Task: estimate the ML-r2SCAN+rVV10 result for bilayer ScSCl (remark: this method failed a lab check).
Answer: work of separation 0.21 J/m²